About these data: all values are estimated by a machine-learned model of the named method and are neither calculated nor measured. Some random noise has been added.

If surrogate HSE06 is used for the complex formed by a substitutional Ba impurity and a substitutional W impurity in elemental silicon-I, the resulting E_bind (neutral pair from neutral constituents, positive = bound) is about 2.5 eV.
Within the surrogate HSE06 approximation, the E$_{bind}$ (isolated defects minus complex) for neutral pair from neutral constituents for a Pt–Sc defect pair (Pt$_{\mathrm{Si}}$–Sc$_{\mathrm{Si}}$) in zinc-blende SiGe (ordered alloy phase) takes the value 0.3 eV.
Surrogate HSE06 pair binding energy for neutral pair from neutral constituents (> 0 is attractive) for Sb on Ge's site next to interstitial Au in diamond-cubic Ge (Fd-3m): about 0.8 eV.
Next is Al substituting for Si paired with the Au interstitial in zinc blende Si0.5Ge0.5 (F-43m, #216, an ordered alloy), where surrogate HSE06 puts the binding energy (positive if they attract) (between neutral defects) at about 0.9 eV.
Q: What is the surrogate HSE06 binding energy (positive if they attract) (between neutral defects) for the Auᵢ-In_Si associate in zincblende SiGe (long-range-ordered alloy)? A: 1.1 eV.
For the total complex binding energy (summed formation energies of the neutral constituents minus that of the neutral cluster) of a dopant-vacancy complex of composition BSb3V in diamond-cubic Ge, surrogate HSE06 yields 4.7 eV.
Estimated association energy for neutral defects (energy cost of separating the pair) for Al on Ge's site next to S on Ge's site in zinc-blende SiGe (F-43m, an ordered alloy) (surrogate HSE06): about 1.5 eV.
Within surrogate HSE06, the binding energy (positive if they attract) (between neutral defects) for a Cu–F defect pair (CuSi–FSi) in diamond cubic Si comes to 1.9 eV.
In the case of Mn on Ge's site next to interstitial Hf in diamond-cubic Ge (Fd-3m), the Eb (neutral defects, > 0 is attractive) from surrogate HSE06 is 2.1 eV.
For a Zr–O defect pair (Zr$_{\mathrm{i}}$–O$_{\mathrm{Si}}$) in diamond cubic elemental silicon (Fd$\bar{3}$m), the E$_{bind}$ (positive if bound) for neutral pair from neutral constituents expected from surrogate HSE06 is about 2.56 eV.
Surrogate HSE06 puts the E_bind (positive means attraction) for neutral pair from neutral constituents for a nearest-neighbor Cᵢ–Coᵢ pair in zinc-blende Si₀.₅Ge₀.₅ (F-43m, chemically ordered alloy) at 1.4 eV.
In this work, the binding energy Eb for neutral defects (positive = bound) for Ru_i-Ga_Ge in Ge at the surrogate HSE06 level is 1.2 eV.
Surrogate HSE06 predicts the association energy (energy released on pairing) for neutral defects for Sb on Si's site next to interstitial S in zinc-blende SiGe (F-43m, an ordered alloy) to be 1.1 eV.
Within surrogate HSE06, the interstitial binding energy (relative to the existing neutral cluster and a distant neutral interstitial, positive if bound) for Ge containing the N_i defect attached to a complex of one vacancy and one Ga on adjoining lattice sites comes to 3.53 eV.
